# Predictions of a model fitted to DFT for materials that may not exist

We ran an ML model of a dielectric-dependent hybrid with spin–orbit coupling on a CaSnO₃/PbZrₓGe₁₋ₓO₃ (x = 0.25) heterostructure on a (001) CaSnO₃ substrate (remark: this method failed a lab check) and found that its hole barrier from the first layer into the second is -1.60 eV.

We ran an ML model of a dielectric-dependent hybrid with spin–orbit coupling on a SrHfO₃/LaGaO₃ heterostructure on a (001) LaAl₀.₇₅Sc₀.₂₅O₃ substrate (remark: this method failed a lab check) and found that its hole barrier from the first layer into the second is -0.26 eV.

When a Ba₀.₅Pb₀.₅Zr₀.₂₅Ti₀.₇₅O₃/PbTiₓGe₁₋ₓO₃ (x = 0.75) heterostructure on a (001) KTa₀.₅Sb₀.₅O₃ substrate is calculated with an ML model of a dielectric-dependent hybrid with spin–orbit coupling (remark: this method failed a lab check), the hole barrier from the first layer into the second is -0.36 eV.

We ran an ML model of a dielectric-dependent hybrid with spin–orbit coupling on a LaGaₓSc₁₋ₓO₃ (x = 0.75)/YScO₃ heterostructure on a (001) Sr₀.₅Ca₀.₅ZrO₃ substrate (remark: this method failed a lab check) and found that its hole barrier from the first layer into the second is -0.05 eV.